Estimates, from a fitted model

# ML-estimated static relative permittivity; ML-estimated bulk modulus [GPa]; ML-estimated mean atomic volume [Å³ per atom]; ML-estimated band gap [eV]
CaGd2NiO5: 22.0 140 12.8 2.86
LaBrO3: 12.4 62 16.3 4.55
Li0.4W0.99V0.01O3: 27.5 100 12.0 2.80
FeCuHO5Si: 9.4 100 10.3 2.80
Mg0.9Ca0.1V2S6: 15.5 40 19.6 1.05
Ta4Ca4Ba2GeO18: 28.2 130 13.3 4.49
Ba0.43Sr0.57TiO3: 652 150 12.3 3.37
Ba2Ho0.4Sm0.6NbCe0.018O6.04: 42.2 140 15.4 3.82
Ba2TbNbCe0.018F0.1O5.936: 41.3 140 15.2 3.75
CaH12GeO9: 7.2 39 8.7 5.88
Nb2SmRbO7: 54 90 14.7 3.61
GaLaZnO4: 16.4 130 13.2 4.18
Er0.98Tb0.02HO: 13.7 120 12.1 4.01
Sc6Cu4O13: 15.9 160 11.1 2.17
Rb2Zn2S3O12: 6.3 32 14.5 6.37
Ba5Ta3.52Nb0.48O15: 29.4 120 14.3 4.06